Read every value below as a machine-learned estimate of what the stated method would give, not as a calculation or measurement. Some random noise has been added.

The value we adopt for the ML-HSE06 pair binding energy (neutral charge states, negative if unbound) of As occupying one Al site as a nearest neighbour of C on the O sublattice in θ-Al2O3 is about 5.1 eV.
ML-HSE06 predicts the pair binding energy (neutral charge states, negative if unbound) for the nearest-neighbour pair of the Al adatom and F at a site normally held by Se in monolayer MoSe2 to be about 1.9 eV.
Estimated pair stabilization energy (energy saved by combining two neutral defects into a neutral complex) for a defect pair in SrTiO3 with one Au atom in an interstitial position next to Ga on the Ti sublattice (ML-HSE06): 0.7 eV.
The ML-HSE06 functional places the binding energy (cost of moving the two defects far apart, all species neutral) for the Cr_Mo substitutional defect as a nearest neighbour of a single Te atom replacing S in monolayer MoS2 at 0.6 eV.
Note that the ML-HSE06 neutral-state binding energy for one Ag atom in an interstitial position trapped at an empty O lattice site in La2O3 (P-3m1) is about 3.1 eV.
The pair binding energy for Cl substituting for O and Li on the Ge sublattice on neighbouring sites in rutile GeO2 (remark: all defects neutral), according to ML-HSE06, is 5.3 eV.
What does ML-HSE06 give for the complex binding energy (sum of the two neutral formation energies minus that of the neutral pair) of substitutional O on the N site immediately neighbouring the Al interstitial in wurtzite GaN? about 0.5 eV.
ML-HSE06 puts the pair binding energy (neutral charge states, negative if unbound) for one S atom in place of a host C atom next to the Cl-on-C substitution in 4H-SiC at 0.4 eV.
ML-HSE06 complex binding energy (sum of the two neutral formation energies minus that of the neutral pair) for interstitial Ta paired with Ca occupying one Zr site at nearest-neighbour distance in monoclinic ZrO2: about 6.7 eV.
Q: What is the ML-HSE06 neutral-state binding energy for one Ba atom in place of a host In atom with a single Mo interstitial as its nearest neighbour in In2O3? A: 4.17 eV.
Turning to a complex of the Co_i defect and the C-on-Sn substitution at nearest-neighbour separation in rutile SnO2, the ML-HSE06 binding energy (cost of moving the two defects far apart, all species neutral) amounts to 2.4 eV.
Checked the ML-HSE06 neutral binding energy (referenced to the two isolated neutral defects, positive if pairing is favoured) for the first-neighbour pair formed by an interstitial Li atom and the P_O substitutional defect in quartz-type GeO2 and got 2.7 eV.
The binding energy (separated minus paired, all defects neutral) that ML-HSE06 assigns to one Cl atom in place of a host N atom and the Ga vacancy side by side in wurtzite GaN is 6.21 eV.
For the defect-pair binding energy of Y at a site normally held by Ti adjacent to a single Li interstitial in TiO2 (I41/amd) (remark: all defects neutral), ML-HSE06 yields 3.37 eV.
The predicted association energy (energy released on pairing, with all species neutral) for monolayer MoTe2 containing one O atom in place of a host Mo atom and a single S adatom as nearest neighbours, using ML-HSE06, is 1.13 eV.
